Gd contact on H-terminated diamond(110) by ML-r²SCAN with HSE06 band edges (remark: this method failed a lab check; 4f levels left out) → electron barrier 4.07 eV
Co contact on c-BN(001) by ML-r²SCAN with HSE06 band edges (remark: this method failed a lab check) → electron barrier 3.47 eV
Er3Si5 contact on AlGaN2(000-1) by ML-r²SCAN with HSE06 band edges (remark: this method failed a lab check; 4f levels left out) → electron barrier 1.17 eV
Sc3RuC4 contact on β-Ga2O3(010) by ML-r²SCAN with HSE06 band edges (remark: this method failed a lab check) → electron barrier 0.11 eV
TiRh3 on Si(110) by ML-r²SCAN with HSE06 band edges (remark: this method failed a lab check) → electron barrier 0.63 eV
C49-TiSi2 contact on O-terminated diamond(111) by ML-r²SCAN with HSE06 band edges (remark: this method failed a lab check) → electron barrier 3.24 eV
Ni4B3 contact on SiGe(001) by ML-r²SCAN with HSE06 band edges (remark: this method failed a lab check) → electron barrier 0.68 eV
TiC contact on c-BN(001) by ML-r²SCAN with HSE06 band edges (remark: this method failed a lab check) → electron barrier 2.46 eV